Estimated by a model fitted to DFT

Formula & Case & Functional & Remark & Result \\
\hline
wurtzite GaN & interstitial hydrogen beside tellurium replacing a nitrogen atom & estimated HSE06 & - & equilibrium binding energy at the conduction band's bottom 1.02 eV \\
wurtzite ZnO & complex of P in place of one Zn atom and interstitial Cu & estimated HSE06 & shallow levels aren't counted & ε(+4/+2) − E_V 1.2 eV \\